Estimated by a model fitted to DFT

crystal & theory & remark & work of separation [J m⁻²] \\
\hline
Pm-3m LaPb3(110) on P4mm BaTiO3(110) & ML-predicted r2SCAN+rVV10 & this method failed a lab check: work of separation & 1.28 \\
SrIn2P2(0001) [P63/mmc] grown on SnS2(0001) [P-3m1] & ML-predicted r2SCAN+rVV10 & - & 0.75 \\
ErMg(110) [Pm-3m] grown on NbN(10-10) [P-6m2] & ML-predicted r2SCAN+rVV10 & - & 3.26 \\
YbHg(110) [Pm-3m] grown on Ta2Te3(20-1) [C2/m] & ML-predicted r2SCAN+rVV10 & - & 1.27 \\
Pm-3m TiRu(100) on P4132 Ta3Al2C(100) & ML-predicted r2SCAN+rVV10 & - & 5.4 \\
CuZn(110) on ZrSi(111) (FeB structure) & ML-predicted r2SCAN+rVV10 & this method has passed no lab check, and failed one on pairs that react & 2.68 \\
Pm-3m ScPt(111) on P63/mmc Ti2InN(0001) & ML-predicted r2SCAN+rVV10 & - & 3.74 \\
Nb3Ge(110) [Pm-3n] grown on WO3(001) [P4/nmm] & ML-predicted r2SCAN+rVV10 & this method failed a lab check: work of separation & 2.54 \\